Estimates from a network trained on simulations for possibly hypothetical materials (not calculations)

Ni(111)/In2O3(110) (bixbyite structure)
functional: ML-r2SCAN+rVV10 with HSE06 band edges
electron barrier: -0.11 eV

Au(001)/Nb2O5(100) (B-type pentoxide structure)
functional: ML-r2SCAN+rVV10 with HSE06 band edges
electron barrier: 0.42 eV

Ag(111) on Li2SiO3(100) (lithium metasilicate structure)
functional: ML-r2SCAN+rVV10 with HSE06 band edges
electron barrier: 3.74 eV

Sb(0001) on La2SiO5(100) (X1 oxyorthosilicate structure)
functional: ML-r2SCAN+rVV10 with HSE06 band edges
electron barrier: 3.65 eV

Sr(111)/CaWO4(001) (scheelite structure)
functional: ML-r2SCAN+rVV10 with HSE06 band edges
electron barrier: 0.59 eV

Cu3Au(111)/MgF2(110) (rutile structure)
functional: ML-r2SCAN+rVV10 with HSE06 band edges
electron barrier: 3.07 eV

Ta(110)/Pb-ended PbTiO3(100) (tetragonal perovskite structure)
functional: ML-r2SCAN+rVV10 with HSE06 band edges
electron barrier: 0.49 eV

Mg(0001) on LaOBr(001) (matlockite structure)
functional: ML-r2SCAN+rVV10 with HSE06 band edges
electron barrier: 1.23 eV

Sb(0001)/KBr(001) (rock salt structure)
functional: ML-r2SCAN+rVV10 with HSE06 band edges
electron barrier: 3.12 eV

Ni(001)/KBr(110) (rock salt structure)
functional: ML-r2SCAN+rVV10 with HSE06 band edges
electron barrier: 1.86 eV

Pb(111)/B2O3(01−11) (trigonal boria structure)
functional: ML-r2SCAN+rVV10 with HSE06 band edges
electron barrier: 2.64 eV

Pt(111)/Y2SiO5(001) (X2 oxyorthosilicate structure)
functional: ML-r2SCAN+rVV10 with HSE06 band edges
electron barrier: 4.21 eV

Ga(010)/LiGaO2(100) (β-NaFeO2 structure)
functional: ML-r2SCAN+rVV10 with HSE06 band edges
electron barrier: 1.47 eV

Pt3Sn(111)/Sr-ended SrHfO3(101) (orthorhombic perovskite structure)
functional: ML-r2SCAN+rVV10 with HSE06 band edges
electron barrier: 2.94 eV

TiAl(101)/Nb2O5(100) (B-type pentoxide structure)
functional: ML-r2SCAN+rVV10 with HSE06 band edges
electron barrier: 0.33 eV

Na(110)/GaN(11−20) (wurtzite structure)
functional: ML-r2SCAN+rVV10 with HSE06 band edges
electron barrier: 0.88 eV

Mo(110) on LiYF4(112) (scheelite structure)
functional: ML-r2SCAN+rVV10 with HSE06 band edges
electron barrier: 3.74 eV

Na(110)/Si-ended La2SiO5(010) (X1 oxyorthosilicate structure)
functional: ML-r2SCAN+rVV10 with HSE06 band edges
electron barrier: 1.09 eV

Zr(0001)/Sr-ended SrZrO3(010) (orthorhombic perovskite structure)
functional: ML-r2SCAN+rVV10 with HSE06 band edges
electron barrier: 0.80 eV

Zn(0001) on SnO2(110) (rutile structure)
functional: ML-r2SCAN+rVV10 with HSE06 band edges
electron barrier: -0.43 eV

Na(110)/Mg-ended KMgF3(001) (cubic perovskite structure)
functional: ML-r2SCAN+rVV10 with HSE06 band edges
electron barrier: 2.29 eV

Co(0001)/CaWO4(001) (scheelite structure)
functional: ML-r2SCAN+rVV10 with HSE06 band edges
electron barrier: 1.36 eV

Zr(0001)/YVO4(100) (zircon structure)
functional: ML-r2SCAN+rVV10 with HSE06 band edges
electron barrier: 0.32 eV

Fe(110)/HfGeO4(112) (scheelite structure)
functional: ML-r2SCAN+rVV10 with HSE06 band edges
electron barrier: 2.54 eV

In(101) on SnO2-ended BaSnO3(001) (cubic perovskite structure)
functional: ML-r2SCAN+rVV10 with HSE06 band edges
electron barrier: -0.30 eV

Cu(111)/Si3N4(10−10) (α-silicon nitride structure)
functional: ML-r2SCAN+rVV10 with HSE06 band edges
electron barrier: 4.12 eV

Pd(001)/Si3N4(0001) (β-silicon nitride structure)
functional: ML-r2SCAN+rVV10 with HSE06 band edges
electron barrier: 4.20 eV

Mg(0001)/CaF2(110) (fluorite structure)
functional: ML-r2SCAN+rVV10 with HSE06 band edges
electron barrier: 2.69 eV

V(110) on SnO2-ended BaSnO3(001) (cubic perovskite structure)
functional: ML-r2SCAN+rVV10 with HSE06 band edges
electron barrier: -0.72 eV

Mo(110) on ThO2(110) (fluorite structure)
functional: ML-r2SCAN+rVV10 with HSE06 band edges
electron barrier: 2.20 eV

Cu(111) on Y2SiO5(001) (X2 oxyorthosilicate structure)
functional: ML-r2SCAN+rVV10 with HSE06 band edges
electron barrier: 3.39 eV

Mg(0001) on La2SiO5(−101) (X1 oxyorthosilicate structure)
functional: ML-r2SCAN+rVV10 with HSE06 band edges
electron barrier: 1.76 eV